Please note that all values here are machine-learned estimates of the indicated method's results, not actual calculations or measurements. Some random noise has been added.

The entry for the silicon-on-Ge substitution sitting between the HfGe (FeB type) film and the Ge (110) surface (remark: an idealized interface) records the ML-r²SCAN interface segregation energy (referenced to the dopant inside the semiconductor, negative if the best interface site attracts it) as -0.22 eV.
The value we adopt for the ML-r²SCAN work of separation of the Pb (111)/MgF2 (110) (rutile structure) interface with a sheet density of 1.1e15 phosphorus atoms per cm² (remark: not checked against measurements) is about 0.26 J/m².
Question: For interstitial nickel where Au2Ga meets Si (001) (remark: an idealized interface), what is the bulk-to-interface segregation energy in ML-r²SCAN? Answer: -1.0 eV.
Based on ML-r2SCAN+rVV10, the work of separation after relaxation for Cu (111) on MoB2 (10-14) (rhombohedral MoB2 structure) with nitrogen impurities at 7.1e14 cm⁻² trapped beneath the film (remark: this method has passed no lab check, and failed one on pairs that react) is estimated at about 2.03 J/m².
When the silver interstitial in the interfacial region of TiSi2 (C54)/Ge (001) (remark: an idealized interface) is treated with ML-r²SCAN, the bulk-to-interface segregation energy is -2.3 eV.
This section concerns a ruthenium atom occupying a boron lattice site paired with iron at an interstitial site ($\mathrm{Ru_{B}}$–$\mathrm{Fe_{i}}$) in cubic BAs, whose binding energy (positive if they attract) (between neutral defects) in ML-HSE06 is 0.9 eV.
The segregation energy (negative when the best interface site is more stable than a site inside the semiconductor) that ML-r²SCAN assigns to the zirconium interstitial at the junction of Lu3Si5 and Ge (111) (remark: an idealized interface) is about -3.7 eV.
The table lists the ML-HSE06 binding energy (positive if they attract) (between neutral defects) for the Mn_i-v_Sc complex in cubic Sc2O3 (Ia-3, No. 206) as about 8.26 eV.
Within the ML-r²SCAN approximation, the relaxed work of separation for Au (111) on RhSi (001) (FeSi structure) with 6.4 atoms of fluorine per square nanometre trapped beneath the film (remark: not checked against measurements) takes the value about 0.00 J/m².
